ML estimates for materials that may not exist:

ML-r2SCAN+rVV10 with HSE06 band edges predicts that monoclinic ScAl₃N₄(010) [wurtzite (11-20)]/cubic Si(110) has an Ev(ScAl₃N₄) - Ev(Si) of -2.67 eV.
ML-r2SCAN+rVV10 with HSE06 band edges gives cubic Hg₃S₂Cl₂(100)/tetragonal BaCu₂O₂(001) an Ev(Hg₃S₂Cl₂) - Ev(BaCu₂O₂) of -1.67 eV.
ML-r2SCAN+rVV10 with HSE06 band edges gives orthorhombic CaSO₄(010)/tetragonal Ga₂AsP(100) [zincblende (110)] an Ev(CaSO₄) - Ev(Ga₂AsP) of -3.80 eV.
ML-r2SCAN+rVV10 with HSE06 band edges gives P21/c SrNb2O6(010) on Fd-3m CoAl2O4(100) an Ev(SrNb₂O₆) - Ev(CoAl₂O₄) of -1.20 eV.
ML-r2SCAN+rVV10 with HSE06 band edges predicts that cubic NaBr(100)/hexagonal BaAgSb(101̄0), fit 2 has an Ev(NaBr) - Ev(BaAgSb) of -4.13 eV.
ML-r2SCAN+rVV10 with HSE06 band edges predicts that tetragonal CuAlS₂(101)/rhombohedral Al₂O₃(011̄2) has an Ev(CuAlS₂) - Ev(Al₂O₃) of 3.48 eV.
ML-r2SCAN+rVV10 with HSE06 band edges predicts that Pbam PbZrO3(100) on P21/c As2Se3(010) has an Ev(PbZrO₃) - Ev(As₂Se₃) of -0.47 eV.
ML-r2SCAN+rVV10 with HSE06 band edges predicts that P42/mnm GeO2(100) on R-3c Ba3W2O9(11-23) has an Ev(GeO₂) - Ev(Ba₃W₂O₉) of -0.73 eV.
ML-r2SCAN+rVV10 with HSE06 band edges gives Pnma LaYO3(100) on P63/mmc BN(0001) an Ev(LaYO₃) - Ev(BN) of 0.08 eV.
ML-r2SCAN+rVV10 with HSE06 band edges predicts that orthorhombic Ag₃AsS₄(110)/rhombohedral B(011̄2) has an Ev(Ag₃AsS₄) - Ev(B) of -0.40 eV.
ML-r2SCAN+rVV10 with HSE06 band edges predicts that tetragonal Ba₂ZrO₄(001)/tetragonal RbAlF₄(001) has an Ev(Ba₂ZrO₄) - Ev(RbAlF₄) of 3.42 eV.
ML-r2SCAN+rVV10 with HSE06 band edges gives cubic SrCl₂(110)/orthorhombic Si₂N₂O(110), fit 3 an Ev(SrCl₂) - Ev(Si₂N₂O) of -1.01 eV.
ML-r2SCAN+rVV10 with HSE06 band edges predicts that A-type Nd₂O₃(0001)/Ca₂NI(0001) (R3̄m) (remark: 4f levels left out) has an Ev(Nd₂O₃) - Ev(Ca₂NI) of -0.11 eV.
ML-r2SCAN+rVV10 with HSE06 band edges predicts that GaSe(0001) (P6₃/mmc)/HfO₂(011) (Pbca), fit 2 has an Ev(GaSe) - Ev(HfO₂) of 1.61 eV.
ML-r2SCAN+rVV10 with HSE06 band edges gives orthorhombic BiF₃(100)/tetragonal SnO₂(110) an Ev(BiF₃) - Ev(SnO₂) of -0.84 eV.
ML-r2SCAN+rVV10 with HSE06 band edges gives cubic OsSi(100)/orthorhombic CuSbS₂(001) an Ev(OsSi) - Ev(CuSbS₂) of 0.66 eV.
ML-r2SCAN+rVV10 with HSE06 band edges predicts that Fd-3m La2Zr2O7(110) on Fd-3m C(110), fit 3 has an Ev(La₂Zr₂O₇) - Ev(C) of -1.24 eV.
ML-r2SCAN+rVV10 with HSE06 band edges gives zinc-blende ZnTe(100)/cubic CeO₂(110) an Ev(ZnTe) - Ev(CeO₂) of 2.65 eV.
ML-r2SCAN+rVV10 with HSE06 band edges predicts that cubic PbS(110)/tetragonal AgLaOS(001) has an Ev(PbS) - Ev(AgLaOS) of 0.36 eV.
ML-r2SCAN+rVV10 with HSE06 band edges predicts that cubic PbSe(110)/rhombohedral RbDyS₂(112̄0) (remark: 4f levels left out) has an Ev(PbSe) - Ev(RbDyS₂) of 1.36 eV.
ML-r2SCAN+rVV10 with HSE06 band edges gives P63/mmc LiO(0001) on I4/mmm SnF4(001) an Ev(LiO) - Ev(SnF₄) of 4.57 eV.
ML-r2SCAN+rVV10 with HSE06 band edges predicts that cubic Li₂S(110)/cuprite Cu₂O(111) has an Ev(Li₂S) - Ev(Cu₂O) of -1.32 eV.
ML-r2SCAN+rVV10 with HSE06 band edges predicts that I-42d CuGaTe2(110) on F-43m GaN(110) has an Ev(CuGaTe₂) - Ev(GaN) of 1.78 eV.
ML-r2SCAN+rVV10 with HSE06 band edges predicts that Pnma YAlO3(100) on P63mc ZnO(10-10) has an Ev(YAlO₃) - Ev(ZnO) of -1.12 eV.